formula, space group, case, functional, remark, result
InGaP₂(100) [zincblende (110)] with a t-HfO₂(001) overlayer, -, -, ML-r2SCAN+rVV10 with HSE06 band edges, -, ΔEv (HfO₂ relative to InGaP₂) -3.60 eV
Na₃OI, "P6₃/mmc, no. 194", -, ML-HSE06, -, predicted band gap 3.34 eV
H13RhC20N6O16, Cmcm, (131) surface, ML-r2SCAN+rVV10, -, surface energy 0.26 J/m2
"β-Al₀.₅In₀.₂₅Ga₁.₂₅O₃–β-Ga₁.₅Al₀.₅O₃ heterointerface, pseudomorphic on β-AlGaO₃(010)", -, -, an ML model of a dielectric-dependent hybrid+SOC, this method failed a lab check, ΔEc (β-Al₀.₅Ga₁.₅O₃ relative to β-Al₀.₅In₀.₂₅Ga₁.₂₅O₃) 0.33 eV
Ta8Rh, R-3, (0001) surface, ML-r2SCAN+rVV10, -, surface energy 3.14 J/m2
Hf₂Au/ZnS(110), -, -, ML-r2SCAN with HSE06 band edges, this method failed a lab check, n-type Schottky barrier 1.00 eV
LaCo₂AlO₅, "P-1, no. 2", -, ML-HSE06, -, predicted band gap 3.60 eV
MgV₃O₇, "Cm, no. 8", -, ML-r2SCAN+U and HSE06, -, high-frequency relative permittivity 4.20
KNbO3/K0.5Ag0.5TaO3 on BaTiO3(001), -, -, an ML model of a dielectric-dependent hybrid+SOC, this method failed a lab check, ΔEv (KNbO₃ relative to K₀.₅Ag₀.₅TaO₃) -0.07 eV
HgZnO2, R3m, "(11-20) surface, from the bulk band edges", ML-HSE06, -, ionization potential 6.38 eV
NaK₄Br₅, "Immm, no. 71", -, ML-r2SCAN+rVV10, -, E_form -1.96 eV atom⁻¹
CaCu₂S₂ (0001) surface, "P-3m1, no. 164", from the bulk band edges, ML-r2SCAN+rVV10, -, ionization potential 4.73 eV
C₆N₄ (100) surface, "P2₁/c, no. 14", -, ML-r2SCAN+rVV10, -, ionization potential 8.07 eV
Y₄MgS₇, "C2/m, no. 12", Mg-on-S antisite defect, ML-HSE06, further charges may be stable, (0/1-) acceptor level above the valence band 2.28 eV
"GaP₀.₀₆₂₅As₀.₉₃₇₅–In₀.₄₃₇₅Al₀.₄₃₇₅Ga₀.₁₂₅As₀.₃₁₂₅P₀.₆₈₇₅ heterointerface, pseudomorphic on GaAs(001)", -, -, ML-HSE06+SOC, this method failed a lab check, ΔEv (GaAs₀.₉₃₇₅P₀.₀₆₂₅ relative to In₀.₄₃₇₅Al₀.₄₃₇₅Ga₀.₁₂₅As₀.₃₁₂₅P₀.₆₈₇₅) 0.48 eV
"In₀.₃₇₅Al₀.₅Ga₀.₁₂₅As–GaP heterointerface, pseudomorphic on InAs(001)", -, -, ML-HSE06+SOC, this method failed a lab check, ΔEv (In₀.₃₇₅Al₀.₅Ga₀.₁₂₅As relative to GaP) -0.21 eV
Al0.75Ga0.25As0.5625Sb0.4375/GaAs on InP(110), -, -, ML-HSE06+SOC, this method failed a lab check, ΔEc (GaAs relative to Al₀.₇₅Ga₀.₂₅As₀.₅₆₂₅Sb₀.₄₃₇₅) -0.88 eV
Ru(10-10) with a BeSiN₂(010) overlayer, -, -, ML-r2SCAN+rVV10, this method failed a lab check, separation work 3.04 J/m2
K(110)/YF₃(001), -, -, ML-r2SCAN+rVV10 with HSE06 band edges, -, n-type Schottky barrier 2.32 eV
amorphous Ta59Cu41 oxide, -, -, ML-r2SCAN+rVV10, a learned potential made the glass, mass density 7.29 g/cm3
amorphous Bi64Ta21W15 oxide, -, -, ML-r2SCAN, a learned potential made the glass, zero-frequency dielectric constant 25.2
Pnma NiSi(111) on Pmmn CuTe(001), -, -, ML-r2SCAN+rVV10, this method failed a lab check, separation work 1.05 J/m2
Mg₈CrIn₃Fe₉Rh₃O₃₂, "P2₁, no. 4", -, ML-r2SCAN, -, shear modulus μ 78 GPa
"Sn₀.₁₂₅Ge₀.₈₇₅–Ge₀.₀₃₁₂₅Si₀.₉₆₈₇₅ heterointerface, pseudomorphic on Si₀.₅Ge₀.₅(001)", -, -, ML-HSE06+SOC, this method failed a lab check, ΔEv (Ge₀.₈₇₅Sn₀.₁₂₅ relative to Si₀.₉₆₈₇₅Ge₀.₀₃₁₂₅) 1.04 eV